We used a machine-learned model to estimate what the named method would give for every value below; these are not calculations or measurements. Some random noise has been added.

ML-predicted r2SCAN+rVV10 predicts the work of separation (relaxed separated slabs minus the joined interface, per unit area, with the impurity on its preferred side) for the interface between Cr(110) and B-type pentoxide-type Ta2O5(111) containing a sheet density of 1.3e15 H atoms per cm² (remark: this method failed a lab check: a work of adhesion's change between two substrates) to be 0.53 J/m².
The ML-predicted r2SCAN value of the relaxed work of separation (cost per unit area of detaching the film, with the impurity on the more favourable face) for Hf(0001) on baddeleyite-type HfO2(111) with 7.5 atoms/nm² of O between them (remark: not checked against measurements) is about 1.5 J/m².
The relaxed film-substrate work of separation that ML-predicted r2SCAN assigns to Ag(001)/Al2O3(0001) (corundum structure) with B at a coverage of 0.83 ML between film and substrate (remark: not checked against measurements) is about 1.0 J/m2.
In this work, the relaxed interfacial work of separation for the Au(111)/CoSi(110) (FeSi structure) stack with N at a coverage of 0.18 ML between the layers (remark: not checked against measurements) at the ML-predicted r2SCAN level is about 1.5 J/m2.
If you need the work of separation for a layer of TiN(001) on a substrate of VB(111) (CrB structure) with an amount of O equivalent to 0.38 ML sandwiched between them (remark: this method has passed no lab check, and failed one on pairs that react), ML-predicted r2SCAN+rVV10 gives 1.2 J/m2.
We consider scheelite-type CaMoO4(001) coated with Au(001), with an amount of S equivalent to 3/4 ML at the boundary (remark: this method failed a lab check: a work of adhesion's change between two substrates), for which the ML-predicted r2SCAN+rVV10 relaxed film-substrate work of separation is 0.55 J/m2.
Applied to Pt(111)/delafossite-type PtCoO2(01-12) with H impurities at 7.7e14 cm⁻² between film and substrate (remark: this method has passed no lab check, and failed one on pairs that react), ML-predicted r2SCAN+rVV10 gives the relaxed separation work as 1.40 J/m2.
Within the ML-predicted r2SCAN approximation, the interfacial work of separation (both surfaces relaxed, impurity retained by the one that binds it more strongly) for an overlayer of Pd(111) on Hf-ended SrHfO3(101) (orthorhombic perovskite structure) with a sheet density of 6.8e14 Cl atoms per cm² at the buried interface (remark: not checked against measurements) takes the value 0.4 J/m².
ML-predicted r2SCAN+rVV10 work of separation (relaxed separated slabs minus the joined interface, per unit area, with the impurity on its preferred side) for a layer of Nb(110) on a substrate of TiAl-ended Ti3AlC(111) (antiperovskite structure) with 3.3e14 atoms/cm² of C sandwiched between them (remark: this method has passed no lab check, and failed one on pairs that react): 4.9 J/m2.
